Estimates, from a fitted model

Columns: ML-estimated lattice constant c [angstroms]; ML-estimated Debye temperature [K]; ML-estimated bulk modulus [GPa]
MnPd0.54Pt4.46P (P4/mmm) = 7.26 252 212
LaPbAu (P-62m) = 6.19 182 71
SmNiAsO (P4/nmm) = 8.41 277 103
SbCNBr₄O (P6₃/m) = 8.06 121 9.6
Ca3Mg2Al7 (R-3m) = 18.67 450 55
Ag₁.₉₈Cu₀.₀₂Zn₀.₈₈Fe₀.₁₂SnS₄ (I4̄) = 11.57 230 56
MnSiGe (P4/nmm) = 5.77 493 118
SmTaV0.81Ru0.19O0.85F0.15 (P4/nmm) = 10.31 296 147